# Machine-learning estimates for known or invented materials (not calculations)

[ML-r2SCAN meta-GGA] Cu2IrO5 (space group P-1): predicted Eg (with SOC) = 0.0 eV
[ML-r2SCAN meta-GGA] Hf2Pd3Pt (space group P4mm): predicted Eg (with SOC) = 0.0 eV
[ML-HSE06 hybrid DFT] Cs4Mg2SnGeTe8 (space group F222): predicted Eg (with SOC) = 1.5 eV
[ML-r2SCAN meta-GGA] Li16SbAs3Se2 (space group P1): predicted Eg (with SOC) = 1.6 eV
[ML-r2SCAN meta-GGA] Y6Zr15Sc10Zn3Cu12 (space group P1): predicted Eg (with SOC) = 0.0 eV
[ML-r2SCAN+rVV10] NaSnUCl6 (space group P312): predicted Eg (with SOC) = 1.0 eV
[ML-r2SCAN+rVV10] Zr2BrCl3 (space group P-6m2): predicted Eg (with SOC) = 0.6 eV
[ML-r2SCAN meta-GGA] Y2Sc2Ga (space group C2/c): predicted Eg (with SOC) = 0.0 eV
[ML-HSE06 hybrid DFT] Tl2ZnGeSe4 (space group I-42m): predicted Eg (with SOC) = 0.9 eV
[ML-r2SCAN meta-GGA] MgAg3In3 (space group R3m): predicted Eg (with SOC) = 0.0 eV
[ML-r2SCAN meta-GGA] Mg8CuRu2Rh2 (space group Cm): predicted Eg (with SOC) = 0.0 eV
[ML-HSE06 hybrid DFT] Rb4CaNbSeF8 (space group P-1): predicted Eg (with SOC) = 2.4 eV